Output of a DFT surrogate for materials that may not exist (not first-principles results)

When N on S's site in GeS2 (P-3m1) is calculated with ML-r²SCAN+rVV10 with HSE06 band edges (remark: further charges may be stable), the transition level above valence band (0/-1) is 0.90 eV.
When the (103) surface of BaSc2Au3 (P4/mmm) is calculated with ML-r2SCAN meta-GGA, the surface energy is 0.86 J/m².
When the LaIn0.5Al0.5O3–NaTaO3 heterointerface (substrate: SrTiO3(001)) is calculated with an ML model of a dielectric-dependent hybrid + SOC (remark: this method failed a lab check), the electron barrier from the first layer into the second is -2.27 eV.
When K2SbO3F (P-1) is calculated with ML-r2SCAN meta-GGA, the mean electron mass is 0.59 electron masses.
When Ge2SiS4 (Pnnm) is calculated with ML-r²SCAN+rVV10, the hole mass is 0.95 m_e.
We ran ML-r2SCAN meta-GGA on InSnSe3 (R-3) and found that its static permittivity is 16.2.
When amorphous Ge16S53Se31 is calculated with ML-r²SCAN+rVV10 (remark: a learned potential made the glass), the Young's modulus is 11.2 GPa.
We ran ML-r²SCAN and r²SCAN+rVV10 on MgSnAs2 (I-42d) and found that its electronic permittivity is 9.6.
When a film of Pt(111) on NiGe(210) (MnP structure) is calculated with ML-r²SCAN+rVV10 (remark: this method failed a lab check), the work of separation is 3.22 J/m².
We ran ML-HSE06 hybrid DFT on amorphous Se0.83Ge0.13Sb0.04 (remark: a learned potential made the glass) and found that its estimated gap without tail states is 2.20 eV.
We ran ML-r2SCAN meta-GGA on Sc4Ti3Pt2Se10O6 (Cc) (remark: without LO-TO splitting) and found that its top optical phonon is 649 cm⁻¹.
We ran ML-r²SCAN+U on Ti2CoBi4PdO12 (P-1) and found that its hole mass is 3.6 m_e.
When amorphous Se0.52S0.34Si0.14 is calculated with ML-r²SCAN+D3 (remark: a learned potential made the glass), the estimated gap without tail states is 2.02 eV.
We ran ML-r²SCAN+rVV10 with HSE06 band edges on Bi2Te3 monolayer on a ZrTe2 electrode (remark: this method failed a lab check) and found that its electron barrier is -0.07 eV.
We ran ML-r²SCAN+rVV10 on amorphous Sb46Si54 (remark: a learned potential made the glass) and found that its Young's modulus is 58 GPa.
When C5H8FCo3 (P21/c) is calculated with ML-HSE06 hybrid DFT, the estimated band gap is 2.30 eV.